Read every value below as a machine-learned estimate of what the stated method would give, not as a calculation or measurement. Some random noise has been added.

For reference, the estimated HSE06 pair binding energy (energy of the isolated neutral defects minus that of the neutral pair) for a vacancy left by a missing N atom in wurtzite AlN after capturing the Fe interstitial is 3.21 eV.
The estimated r2SCAN data give the interfacial segregation energy for the Be-on-Si substitution located at the Si(001)/Ti3Sb boundary (remark: an idealized interface) as about -2.5 eV.
According to estimated HSE06, the defect-defect binding energy for the Sn_B substitutional defect adjacent to a vacant B site in BN (P63/mmc) (remark: all defects neutral) equals about 6.8 eV.
Going by estimated HSE06, the vacancy-dopant cluster binding energy (amount by which the neutral cluster lies below all its isolated neutral parts) for the vacancy-dopant cluster Te2SV in silicon should be 8.6 eV.
Based on estimated HSE06, the binding energy for one S atom in an interstitial position in the first coordination shell of C at an interstitial site in InP (F-43m) (remark: all defects neutral) is estimated at 1.52 eV.
The estimated r2SCAN data give the work of separation for Tl(0001)/B-ended W2B(001) (CuAl2 structure) with 8.9 atoms of H per square nanometre between film and substrate (remark: not checked against measurements) as 0.61 J/m².
Estimated HSE06 binding energy (drop in energy from two distant neutral defects to one neutral pair) for one Re atom in place of a host Ga atom and interstitial Ni in adjacent positions in the GaP (F-43m) lattice: 1.4 eV.
The entry for substitutional B on the Si site where Fe3Si (D03) meets Si(111) (remark: an idealized interface) records the estimated r2SCAN segregation energy (negative when the best interface site is more stable than a site inside the semiconductor) as -0.3 eV.
As for Pd(111) on ζ-Fe2N-type Mo2C(111) with 2.0 atoms of Mn per square nanometre where the two meet (remark: not checked against measurements), the relaxed work of separation (cost per unit area of detaching the film, with the impurity on the more favourable face) with estimated r2SCAN comes out at 3.6 J/m2.
Estimated HSE06 puts the association energy (energy released on pairing, with all species neutral) for interstitial Zr immediately neighbouring interstitial vanadium in SnO2 (P42/mnm) at -0.2 eV.
Density functional theory with estimated r2SCAN puts the dopant segregation energy (positive if the dopant prefers the semiconductor interior to every interface site) for a single S atom replacing Ge located at the Ge(111)/CoSi boundary (remark: an idealized interface) at about -1.4 eV.
